Surrogate-model predictions

1. orthorhombic Zr₂Se(100)/tetragonal FePt(100) interface: ML-estimated r2SCAN+rVV10 work of separation W_sep 3.39 J/m2
2. Cmcm CrB(010) on Pmmn Cu3Al(021): ML-estimated r2SCAN+rVV10 work of separation W_sep 3.47 J/m2
3. cubic TiN(100)/hexagonal BaAgP(101̄2) interface: ML-estimated r2SCAN+rVV10 (remark: this method failed a lab check: work of separation) work of separation W_sep 0.88 J/m2
4. orthorhombic MoP₂(111)/monoclinic TiS₃(001) interface: ML-estimated r2SCAN+rVV10 (remark: this method failed a lab check: work of separation) work of separation W_sep 0.45 J/m2
5. Au(001) on Ta2Si(112) (CuAl2 structure): ML-estimated r2SCAN+rVV10 (remark: this method has passed no lab check, and failed one on pairs that react) work of separation W_sep 3.35 J/m2
6. I4/m Nb5Se4(100) on I-42d CuInS2(101): ML-estimated r2SCAN+rVV10 (remark: this method failed a lab check: work of separation) work of separation W_sep 0.64 J/m2
7. P6222 TaGe2(0001) on Pnma NiSi(001): ML-estimated r2SCAN+rVV10 work of separation W_sep 2.74 J/m2
8. cubic Bi₂Ir₂O₇(111)/cubic LuRh₂(100) interface: ML-estimated r2SCAN+rVV10 work of separation W_sep 3.26 J/m2